Provenance: each value below was estimated by a machine-learned model emulating the named method, and none was calculated or measured. Some random noise has been added.

Method: surrogate HSE06; property: total binding energy (neutral cluster relative to all its separate neutral parts, positive if bound); structure: a vacant site bordered by three N and one Se in substitutional positions in diamond-cubic Ge (Fd-3m); value: 8.1 eV.
The interfacial work of separation (both surfaces relaxed, impurity retained by the one that binds it more strongly) obtained with surrogate r2SCAN+rVV10 for the W(110)/Si-terminated CoSi(111) boundary decorated with 3.0e14 nitrogen atoms per square centimetre (remark: this method has passed no lab check, and failed one on pairs that react) is 3.8 J/m2.
We report the surrogate HSE06 complex binding energy for neutral defects (isolated defects minus complex) for the Pd_{i}-Sc_{i} associate in 2H-aluminum nitride as 2.6 eV.
The surrogate HSE06 data give the interstitial trapping energy for α-germanium containing one hydrogen atom in an interstitial position attached to the Si4V complex (remark: all defects neutral) as 1.6 eV.
As for In on Ge's site next to interstitial F in diamond-cubic Ge (Fd-3m), the binding energy (positive if they attract) (between neutral defects) with surrogate HSE06 comes out at about 1.1 eV.
When the (Co_Hf + F_i) complex in zircon-type HfSiO4 is treated with surrogate HSE06, the complex binding energy (neutral pair from neutral constituents, energy cost of separating the pair) is 1.45 eV.
System: one gallium atom in place of a host Si atom in the interfacial region of Sc₃Si₅/Si(100) (remark: an idealized interface); functional: surrogate r²SCAN; bulk-to-interface segregation energy: -1.2 eV.
Within surrogate HSE06, the pair binding energy for neutral defects (energy cost of separating the pair) for Ba on Zn's site next to Fe on In's site in InGaZnO4 (P2/m, an ordered alloy) comes to 0.6 eV.
Modelling Cr(110) in contact with N-terminated ε-TaN-type TaN(112̄1) across an interface containing a sheet density of 1.3e15 carbon atoms per cm² (remark: this method has passed no lab check, and failed one on pairs that react) with surrogate r2SCAN+rVV10, one finds that the relaxed separation work (lower of the values for leaving the impurity on the film or on the substrate) is 2.4 J/m2.
We report the surrogate r²SCAN best-site segregation energy (interface minus semiconductor interior) for the Te_Si substitutional defect where a-Al₂O₃ meets Si(100) (remark: an idealized interface; a learned potential made the glass) as about -2.7 eV.
For a system consisting of LaScO₃(100) covered first with oxygen at an areal density of 7.7 nm^-2 and then with Rh(001) (remark: not checked against measurements), the surrogate r²SCAN relaxed separation work is about 1.3 J/m2.
Surrogate r²SCAN puts the interfacial segregation energy (energy at the preferred interface site, taking the semiconductor interior as zero) for substitutional carbon at the interface of ScNi₂Ga on Si(111) (remark: an idealized interface) at -0.1 eV.
